ML estimates for real and hypothetical materials (not simulated directly).

With ML-DFT-HSE06, we obtain for La2InNbO7 (space group Imma) a predicted band gap of 4.35 eV.